Estimated by a model fitted to DFT

formula & functional & remark & work of separation [J/m²] \\
\hline
PuBr3-type DyCl₃ (021) with a trigonal HfTe₂ (0001) overlayer & surrogate r²SCAN+rVV10 & this method failed a lab check: work of separation & 0.2 \\
cubic CsAu (110) with a zinc-blende AlSb (110) overlayer & surrogate r²SCAN+rVV10 & - & 0.6 \\